Machine-learning estimates, not calculations

P-3m1 SiTe2(0001)/Pm-3m TmIn3(111) / ML-r2SCAN+rVV10 / work of separation 1.1 J/m²
F-43m BeTe(110)/P31c Si3N4(10-10) / ML-r2SCAN+rVV10 / work of separation 1.9 J/m²
Ni(001) deposited on Nb-terminated aluminium diboride-type NbB2(0001) / ML-r2SCAN+rVV10 (remark: this method has passed no lab check, and failed one on pairs that react) / work of separation 5.4 J/m²
P63/mmc NiSb(10-10) on I4/mmm Sr3Ti2O7(001) / ML-r2SCAN+rVV10 (remark: this method failed a lab check: work of separation) / work of separation 0.7 J/m²
I4/mmm In(110)/P-3m1 Co2AlSi2(11-20) / ML-r2SCAN+rVV10 / work of separation 1.7 J/m²
P63/mmc Ti2AlN(0001) on F-43m ZnTe(111)A / ML-r2SCAN+rVV10 (remark: this method failed a lab check: work of separation) / work of separation 2.3 J/m²
Pm-3m MgPd(110)/P21/c MoO2(10-1) / ML-r2SCAN+rVV10 / work of separation 1.6 J/m²
P-6m2 MoC(10-10)/P-6m2 NbN(10-10) / ML-r2SCAN+rVV10 / work of separation 3.3 J/m²